Machine-learning estimates, not calculations

With estimated r2SCAN+rVV10, we obtain for cubic CdF2 (111) deposited on rhombohedral SmSI (0001) a work of separation of 0.23 J/m². Calculations on orthorhombic CrB (111) deposited on rock-salt LiI (110) with estimated r2SCAN+rVV10 (remark: this method failed a lab check: work of separation) yield a work of separation of 0.51 J/m². Calculations on D0a TaNi3 (010) deposited on orthorhombic LaAsTe (101) with estimated r2SCAN+rVV10 (remark: this method failed a lab check: work of separation) yield a work of separation of 2.3 J/m². Calculations on P63/mmc Ti2AlN(0001) on R-3 MgTiO3(0001) with estimated r2SCAN+rVV10 (remark: this method failed a lab check: work of separation) yield a work of separation of 2.92 J/m². Calculations on tetragonal Mo3B2 (201) deposited on cubic LaMg2 (100) with estimated r2SCAN+rVV10 yield a work of separation of 2.7 J/m². With estimated r2SCAN+rVV10, we obtain for cubic InP (100) deposited on cubic GaAs (100) a work of separation of 2.44 J/m². Calculations on P4/mmm TiAlN2(110) [rock salt (100)] on Cmcm ZrSi2(010) with estimated r2SCAN+rVV10 yield a work of separation of 1.95 J/m². Calculations on Pm-3m VRh3(100) on C2/m TaSb2(20-1) with estimated r2SCAN+rVV10 yield a work of separation of 3.1 J/m². With estimated r2SCAN+rVV10, we obtain for cubic BaZrO3 (100) deposited on tetragonal Ag2BaGeS4 (001) a work of separation of 0.56 J/m². With estimated r2SCAN+rVV10, we obtain for hexagonal Ti5Si3 (10-10) deposited on 413 MAX phase AlTi4N3 (0001) a work of separation of 4.71 J/m². Calculations on rhombohedral AgScO2 (0001) deposited on tetragonal ScPO4 (100) with estimated r2SCAN+rVV10 yield a work of separation of 0.69 J/m². With estimated r2SCAN+rVV10, we obtain for P4/nmm Ta2Se(001) on R-3m As(0001) a work of separation of 0.36 J/m². With estimated r2SCAN+rVV10, we obtain for orthorhombic ZrSi (010) deposited on cubic GaAs (100) (remark: this method failed a lab check: work of separation) a work of separation of 1.8 J/m². With estimated r2SCAN+rVV10, we obtain for R-3m LaCuO2(01-12) on F-43m GaAs(110) a work of separation of 0.66 J/m². Calculations on MoSi2-type TaNi2 (112) deposited on trigonal SiTe2 (0001) with estimated r2SCAN+rVV10 yield a work of separation of 2.77 J/m². Calculations on R-3m LiPb(10-11) on I4/mcm Ba3SiO5(001) with estimated r2SCAN+rVV10 (remark: this method failed a lab check: work of separation) yield a work of separation of 0.74 J/m².